formula & symmetry & system & method & diffusion barrier [eV] \\
\hline
Gd3Sc5O12 & Ia-3d & Gd migration by the interstitial mechanism, charge: 3, path: the easiest & ML-HSE06 on a learned potential's paths & 1.8 \\